Machine-learning estimates for real and hypothetical materials (not first-principles results)

When VCoP2 (P63/mmc) is calculated with ML-r2SCAN, the max. phonon frequency is 451 1/cm.
We ran ML-r2SCAN on Ba₂HgAs₂ (#36) and found that its max. phonon frequency is 180 1/cm.
When SrPtF6 (R-3) is calculated with ML-r2SCAN, the max. phonon frequency is 648 1/cm.
When ScOBr (#129) is calculated with ML-r2SCAN+rVV10, the max. phonon frequency is 687 1/cm.
When CrAlS3 (P3m1) is calculated with ML-r2SCAN+rVV10, the max. phonon frequency is 505 1/cm.
We ran ML-r2SCAN on NdRu₂P₂ (#139) and found that its max. phonon frequency is 403 1/cm.
We ran ML-r2SCAN on NaMg₂AlS₄ (#82) and found that its max. phonon frequency is 486 1/cm.
When Sr₇Mg₃SnO₁₂ (#78) is calculated with ML-r2SCAN, the max. phonon frequency is 649 1/cm.
When Ca₃Ga₂Si₃B₄Se₁₈ (#62) is calculated with ML-r2SCAN, the max. phonon frequency is 658 1/cm.
When Mg3GeMoO8 (C2/c) is calculated with ML-r2SCAN, the max. phonon frequency is 858 1/cm.
When La₂Mg₆Ga₃ (#189) is calculated with ML-r2SCAN, the max. phonon frequency is 285 1/cm.
We ran ML-r2SCAN on YIn₄FeBiN₇ (#2) and found that its max. phonon frequency is 658 1/cm.
When Na₈Ti₅O₁₄ (#2) is calculated with ML-r2SCAN, the max. phonon frequency is 846 1/cm.
We ran ML-r2SCAN on CoAl₃ (#187) and found that its max. phonon frequency is 431 1/cm.
We ran ML-r2SCAN+rVV10 on Ca₃Cd₂SnMoBr₂O₈ (#2) and found that its max. phonon frequency is 716 1/cm.
When MgB₄ON₄ (#1) is calculated with ML-r2SCAN, the max. phonon frequency is 1422 1/cm.
We ran ML-r2SCAN on LaRhWO6 (P-31c) and found that its max. phonon frequency is 759 1/cm.
When PbFCl-type LaSF is calculated with ML-r2SCAN, the max. phonon frequency is 392 1/cm.
We ran ML-r2SCAN on Al2InGa3Ag6S12 (I222) and found that its max. phonon frequency is 460 1/cm.
We ran ML-r2SCAN on Cd₅Au₂O₈ (#139) and found that its max. phonon frequency is 639 1/cm.
We ran ML-r2SCAN+rVV10 on C₁₉H₁₀ClNO₄ (#9) and found that its max. phonon frequency is 3251 1/cm.
We ran ML-r2SCAN+rVV10 on MgSiAsP (#24) and found that its max. phonon frequency is 487 1/cm.
When TlNi2S3 (P-3m1) is calculated with ML-r2SCAN+rVV10, the max. phonon frequency is 383 1/cm.
We ran ML-r2SCAN on Hf4Co4Ge3P (P-62m) and found that its max. phonon frequency is 370 1/cm.
We ran ML-r2SCAN on CaTiO₃ (#161) and found that its max. phonon frequency is 828 1/cm.
When Sr₂Mg₂CdCoCl₁₂ (#2) is calculated with ML-r2SCAN+U, the max. phonon frequency is 335 1/cm.
When Bi₃MoO₆Cl₃ (#11) is calculated with ML-r2SCAN+rVV10, the max. phonon frequency is 896 1/cm.
When Na₃Sc₃TiS₈ (#166) is calculated with ML-r2SCAN, the max. phonon frequency is 375 1/cm.
We ran ML-r2SCAN+U on FeGaAl₂O₆ (#146) and found that its max. phonon frequency is 774 1/cm.
When CsHSeO₄ (#14) is calculated with ML-r2SCAN, the max. phonon frequency is 2861 1/cm.
When CdTiV₂O₈ (#31) is calculated with ML-r2SCAN, the max. phonon frequency is 1023 1/cm.
We ran ML-r2SCAN+rVV10 on K₂LiCaBr₅ (#36) and found that its max. phonon frequency is 381 1/cm.